Estimated by a model fitted to DFT

When the Ni–Ca complex (Ni(i)–Ca(Zn)) in zincite (zinc oxide) is calculated with estimated DFT-HSE06 (remark: shallow levels aren't counted), the (+1/0) level relative to the valence band maximum is 2.28 eV. When the Ti–Ag complex (Ti(In)–Ag(In)) in monoclinic IGZO [P2/m] (chemically ordered alloy) is calculated with ML-estimated DFT-HSE06, the binding energy E_b for (Ag(In)–Ti(In))⁺¹ formed from Ag(In)⁰ + Ti(In)⁺¹ (positive if bound) is 0.23 eV. When the Te–As complex (Te(O)–As(Zr)) in monoclinic zirconia [P2_1/c] is calculated with surrogate DFT-HSE06 (remark: shallow levels aren't counted), the (+5/+3) level relative to the valence band maximum is 0.97 eV. We ran ML-DFT-HSE06 on the Cl–Ag complex (Cl(i)–Ag(La)) in hexagonal lanthanum oxide [P-3m1] (remark: shallow levels aren't counted) and found that its (-1/-2) level's depth below the conduction band minimum is 2.5 eV. We ran surrogate DFT-HSE06 on the Si–S complex (Si(O)–S(O)) in monoclinic HZO [Pc] (chemically ordered alloy) and found that its binding energy E_b for (S(O)–Si(O))⁻² formed from S(O)⁰ + Si(O)⁻² (positive if bound) is 0.38 eV. When the vacancy–Cd complex (V(Mg)–Cd(Mg)) in rock-salt magnesium oxide is calculated with ML-estimated DFT-HSE06, the binding energy E_b for (Cd(Mg)–V(Mg))⁰ formed from Cd(Mg)⁺¹ + V(Mg)⁻¹ (positive if bound) is 1.18 eV. When Lu on Hf's site next to a vacancy of O in HfO2 [Pca21] is calculated with ML-estimated DFT-HSE06, the binding energy E_b for (Lu(Hf)–V(O))⁻¹ formed from Lu(Hf)⁻¹ + V(O)⁰ (positive if bound) is 0.03 eV. We ran ML-predicted DFT-HSE06 on the Zn–Y complex (Zn(Ga)–Y(Ga)) in wurtzite gallium nitride [P6_3mc] and found that its binding energy E_b for Fermi energy at the valence band edge (positive if bound) is 0.12 eV. When Au on Ge's site next to Si on Ge's site in diamond-cubic Ge [Fd-3m] is calculated with surrogate DFT-HSE06 (remark: shallow levels aren't counted), the (0/-1) level relative to the valence band maximum is 0.2 eV. When Mg on C's site next to interstitial F in C [Fd-3m] is calculated with ML-predicted DFT-HSE06, the binding energy E_b for (Mg(C)–F(i))⁻² formed from Mg(C)⁻¹ + F(i)⁻¹ (positive if bound) is 0.91 eV. When the Te–S complex (Te(O)–S(O)) in alpha-alumina [R-3c] is calculated with ML-predicted DFT-HSE06 (remark: shallow levels aren't counted), the (+2/+1) level's depth below the conduction band minimum is 5.85 eV. When Pd on Si's site next to interstitial vanadium (V, which isn't a vacancy) in diamond cubic Si [Fd-3m] is calculated with ML-estimated DFT-HSE06 (remark: shallow levels aren't counted), the (0/-1) level relative to the valence band maximum is 0.93 eV. When Al on Si's site next to S on O's site in Si2N2O [Cmc21] is calculated with ML-DFT-HSE06 (remark: shallow levels aren't counted), the (0/-1) level relative to the valence band maximum is 2 eV. We ran ML-DFT-HSE06 on the Zr–Si complex (Zr(Sn)–Si(O)) in alpha-tin monoxide and found that its binding energy E_b for neutral defects (positive if bound) is 0.1 eV. When the Cr–Ba complex (Cr(i)–Ba(Ge)) in rutile germanium dioxide [P4_2/mnm] is calculated with surrogate DFT-HSE06, the binding energy E_b for (Ba(Ge)–Cr(i))⁺³ formed from Ba(Ge)⁰ + Cr(i)⁺³ (positive if bound) is 1 eV. When the Ca–Be complex (Ca(W)–Be(W)) in 2H-tungsten diselenide is calculated with ML-estimated DFT-HSE06, the binding energy E_b for Fermi energy at the valence band edge (positive if bound) is 1.89 eV. We ran surrogate DFT-HSE06 on the Li–vacancy complex (Li(i)–V(Ga)) in cubic gallium antimonide and found that its binding energy E_b for neutral defects (positive if bound) is 1.26 eV. When the S–Ge complex (S(N)–Ge(B)) in hexagonal boron nitride is calculated with estimated DFT-HSE06, the binding energy E_b for (Ge(B)–S(N))⁺¹ formed from Ge(B)⁰ + S(N)⁺¹ (positive if bound) is 0.55 eV. When the Co–Se complex (Co(i)–Se(O)) in bixbyite indium oxide [Ia-3] is calculated with ML-DFT-HSE06 (remark: shallow levels aren't counted), the (+5/+4) level relative to the valence band maximum is 0.46 eV. We ran surrogate DFT-HSE06 on In on Hf's site next to Ti on Hf's site in HfSiO4 [I41/amd] and found that its binding energy E_b for Fermi energy at the valence band edge (positive if bound) is -0.01 eV. We ran ML-predicted DFT-HSE06 on the F–B complex (F(C)–B(Si)) in 4H-silicon carbide (remark: shallow levels aren't counted) and found that its (+1/0) level relative to the valence band maximum is 1.9 eV. We ran surrogate DFT-HSE06 on Si on N's site next to interstitial Ni in wurtzite AlN [P63mc] (remark: shallow levels aren't counted) and found that its (+5/+4) level relative to the valence band maximum is 0.12 eV. We ran ML-DFT-HSE06 on interstitial Co next to interstitial Co in anatase TiO2 [I41/amd] and found that its binding energy E_b for (Co(i)–Co(i))⁺³ formed from Co(i)⁺¹ + Co(i)⁺² (positive if bound) is -0.15 eV. When Br on As's site next to interstitial Mn in zinc-blende GaAs [F-43m] is calculated with ML-DFT-HSE06 (remark: shallow levels aren't counted), the (+3/+2) level relative to the valence band maximum is 0.22 eV.